Machine-learning estimates for possibly hypothetical materials:

compound  method  remark  result
aluminum silicon oxynitride glass (Al$_{0.56}$Si$_{0.44}$O$_{1.167}$N$_{0.369}$)  ML-r²SCAN  a learned potential made the glass  predicted bandgap with tail states 3.5 eV
S$_{0.58}$As$_{0.26}$Ge$_{0.09}$Sb$_{0.07}$ glass  ML-HSE06  a learned potential made the glass  predicted electronic band gap ignoring tail states 2.7 eV
Si$_{0.45}$Mg$_{0.42}$Ta$_{0.13}$O$_x$ glass  ML-HSE06  a learned potential made the glass  predicted bandgap with tail states 5.3 eV
S$_{0.35}$Sb$_{0.29}$Te$_{0.2}$As$_{0.11}$Ga$_{0.05}$ glass  ML-HSE06  a learned potential made the glass  predicted electronic band gap ignoring tail states 1.7 eV
amorphous Si50La41Y9 oxide  ML-HSE06  a learned potential made the glass  predicted bandgap with tail states 5.7 eV
amorphous Si14Ge31As6Te49  ML-HSE06  a learned potential made the glass  predicted electronic band gap ignoring tail states 1.4 eV
amorphous La48Si45Ta7 oxide  ML-HSE06  a learned potential made the glass  predicted bandgap with tail states 5.6 eV
silicon titanium oxynitride glass (Si$_{0.74}$Ti$_{0.26}$O$_{1.263}$N$_{0.491}$)  ML-r²SCAN  a learned potential made the glass  predicted bandgap with tail states 2.0 eV
Te$_{0.53}$Ge$_{0.35}$Sb$_{0.08}$Se$_{0.04}$ glass  ML-r2SCAN+D3  a learned potential made the glass  predicted electronic band gap ignoring tail states 1.0 eV
Ti$_{0.81}$Si$_{0.09}$Mg$_{0.06}$Y$_{0.04}$O$_x$ glass  ML-HSE06  a learned potential made the glass  predicted bandgap with tail states 3.9 eV
amorphous Al54Sb46 oxynitride with 21% N  ML-r²SCAN  a learned potential made the glass  predicted bandgap with tail states 2.4 eV
amorphous Si49Cr45Ti6 oxide  ML-HSE06  a learned potential made the glass  predicted bandgap with tail states 4.2 eV
Mg$_{0.54}$Al$_{0.3}$Ti$_{0.16}$O$_x$ glass  ML-r²SCAN  a learned potential made the glass  predicted bandgap with tail states 3.4 eV
amorphous Si85Al9Sr6 oxide  ML-r²SCAN  a learned potential made the glass  predicted bandgap with tail states 4.7 eV
Te$_{0.67}$Ga$_{0.18}$Ge$_{0.15}$ glass  ML-HSE06  a learned potential made the glass  predicted electronic band gap ignoring tail states 1.3 eV
Mg$_{0.46}$Al$_{0.36}$Ga$_{0.18}$O$_x$ glass  ML-HSE06  a learned potential made the glass  predicted bandgap with tail states 4.5 eV
silicon tantalum strontium oxynitride glass (Si$_{0.44}$Ta$_{0.41}$Sr$_{0.15}$O$_{1.071}$N$_{0.656}$)  ML-r²SCAN  a learned potential made the glass  predicted bandgap with tail states 2.6 eV
Se$_{0.77}$As$_{0.13}$Ge$_{0.1}$ glass  ML-HSE06  a learned potential made the glass  predicted electronic band gap ignoring tail states 2.3 eV
Si$_{0.78}$Ta$_{0.22}$O$_x$ glass  ML-HSE06  a learned potential made the glass  predicted bandgap with tail states 5.5 eV
Se$_{0.65}$Ga$_{0.22}$Te$_{0.13}$ glass  ML-r2SCAN+D3  a learned potential made the glass  predicted electronic band gap ignoring tail states 1.2 eV
amorphous Ge54Ti46 oxynitride with 34% N  ML-r²SCAN  a learned potential made the glass  predicted bandgap with tail states 2.2 eV
amorphous As oxynitride with 12% N  ML-r²SCAN  a learned potential made the glass  predicted bandgap with tail states 2.7 eV
Ta$_{0.5}$Ge$_{0.43}$Sc$_{0.07}$O$_x$ glass  ML-r²SCAN  a learned potential made the glass  predicted bandgap with tail states 3.8 eV
Sc$_{0.47}$Si$_{0.46}$La$_{0.07}$O$_x$ glass  ML-HSE06  a learned potential made the glass  predicted bandgap with tail states 5.6 eV
Ge$_{0.72}$Ti$_{0.25}$Sr$_{0.03}$O$_x$ glass  ML-HSE06  a learned potential made the glass  predicted bandgap with tail states 4.6 eV
amorphous Sb14Ge6Si4S50Se26  ML-r2SCAN+D3  a learned potential made the glass  predicted electronic band gap ignoring tail states 1.7 eV
Al$_{0.59}$Ti$_{0.16}$Si$_{0.16}$Y$_{0.09}$O$_x$ glass  ML-HSE06  a learned potential made the glass  predicted bandgap with tail states 4.6 eV
amorphous As77Ge6Se17  ML-r2SCAN+D3  a learned potential made the glass  predicted electronic band gap ignoring tail states 1.3 eV
Ta$_{0.44}$Al$_{0.34}$La$_{0.16}$Si$_{0.06}$O$_x$ glass  ML-HSE06  a learned potential made the glass  predicted bandgap with tail states 5.1 eV
Si$_{0.49}$La$_{0.27}$Ta$_{0.18}$Al$_{0.06}$O$_x$ glass  ML-HSE06  a learned potential made the glass  predicted bandgap with tail states 5.4 eV
Te$_{0.78}$Ga$_{0.12}$Ge$_{0.1}$ glass  ML-HSE06  a learned potential made the glass  predicted electronic band gap ignoring tail states 1.2 eV
amorphous As91La9 oxide  ML-HSE06  a learned potential made the glass  predicted bandgap with tail states 4.4 eV